Surrogate-model predictions for known or invented materials (not first-principles results)

Calculations on a (100)-oriented cubic YCu7O12 surface (No. 204) (from the bulk band edges) with ML-HSE06 yield an ionisation energy of 7.25 eV. Calculations on largely disordered CdTc in contact with ZrO2, interfacial oxygen 2 nm⁻² with ML-r2SCAN (remark: a learned potential made the glass) yield a work of separation W_sep without relaxation of 2.11 J/m^2.